# ML estimates

- Sr<sub>3</sub>BiN (110) (space group Pm-3m): ML-r2SCAN+rVV10 valence band maximum below the vacuum level 1.8 eV
- Cs5NaH6 (space group P42/m): ML-r2SCAN meta-GGA average electron effective mass 0.6 mₑ
- SrGa<sub>2</sub>Sb<sub>2</sub> (space group P2/m), arsenic at the antimony position (As<sub>Sb</sub>), defect formation energy minimized over growth conditions: ML-r2SCAN with HSE06 band edges (remark: further charges may be stable) defect formation enthalpy with the Fermi energy at midgap 0.1 eV
- amorphous Y35Hf34Ta31 oxynitride with 16% N: ML-r2SCAN with HSE06's shift (remark: a learned potential made the glass; this method failed a lab check) predicted Tauc bandgap E<sub>g</sub> 4.0 eV
- CaBi<sub>2</sub>B<sub>4</sub>O<sub>10</sub> (001) (space group P-1), from the bulk band edges: ML-r2SCAN meta-GGA valence band maximum below the vacuum level 5.9 eV
- BSb<sub>3</sub>Te<sub>6</sub> (01-12) (space group R-3m), from the bulk band edges: ML-HSE06 hybrid DFT valence band maximum below the vacuum level 4.8 eV
- Sc<sub>8</sub>Ta<sub>4</sub>In<sub>3</sub>Se<sub>4</sub>S<sub>2</sub> (space group P-6m2): ML-r2SCAN meta-GGA predicted band-gap energy 0.0 eV
- Ba2Co19Cu2Ni4 (space group Cmmm): ML-r2SCAN+rVV10 formation energy from the elements 0.1 eV per atom
- C<sub>14</sub>H<sub>12</sub>I<sub>2</sub>Cu<sub>5</sub> (space group P-1): ML-r2SCAN+rVV10 average electron effective mass 2.2 mₑ
- a-B<sub>0.16</sub>C<sub>0.28</sub>N<sub>0.07</sub>H<sub>0.49</sub> (density 2.406 g/cm³): ML-r2SCAN+rVV10 (remark: a learned potential made the glass) Young modulus 329 GPa
- amorphous Hf42Ti29Y29 oxide: ML-r2SCAN with HSE06's shift (remark: a learned potential made the glass; this method failed a lab check) predicted Tauc bandgap E<sub>g</sub> 4.4 eV
- Mo<sub>2</sub>B/AlGaSb<sub>2</sub>(110) Schottky contact: ML-r2SCAN with HSE06 band edges (remark: this method failed a lab check) electron injection barrier 0.3 eV